Surrogate-model predictions

With ML-HSE06, we obtain for an In–Ta defect pair (In_Hf–Ta_Hf) in ferroelectric orthorhombic hafnium oxide a binding energy Eb (In_Hf⁰ + Ta_Hf¹⁺ ⇌ (In_Hf–Ta_Hf)¹⁺, positive if bound) of 0.11 eV.